Machine-learned estimates follow: all values approximate what the named method would give, and none is a calculation or measurement. Some random noise has been added.

What does ML-HSE06 give for the pairing energy (> 0 is attractive) for neutral pair from neutral constituents of a defect pair of Mo on a lattice site and O on a lattice site in diamond-cubic Ge? 2.1 eV.
The short answer is that the ML-HSE06 association energy (positive means attraction) for neutral defects for a nearest-neighbor Au<sub>Ge</sub>–Na<sub>i</sub> pair in Ge (germanium) is about 1.1 eV.
The predicted total cluster binding energy for a vacant site bordered by one C and three B in substitutional positions in Ge (germanium) (remark: all defects neutral), using ML-HSE06, is about 0.84 eV.
Within the ML-HSE06 approximation, the complex binding energy for neutral pair from neutral constituents (positive means attraction) for the bismuth-manganese pair (Bi_Ge–Mn_Ge) in Ge (germanium) takes the value 1.6 eV.
